Learned estimates of DFT results for real and hypothetical materials (not simulated directly).

| Formula | Space group | Functional | Remark | Result |
|---|---|---|---|---|
| Ag₀.₅Na₀.₅TaO₃/SrTiO₃ on BaTiO₃(001) | - | an ML model of a dielectric-dependent hybrid + SOC | this method failed a lab check | barrier height for holes going from the first layer to the second layer 0.07 eV |
| Ba-Zn-Ag-Pt compound Ba₈ZnAgPt₄ | I2₁2₁2₁ | ML-r2SCAN meta-GGA | - | estimated band gap E_g 0.00 eV |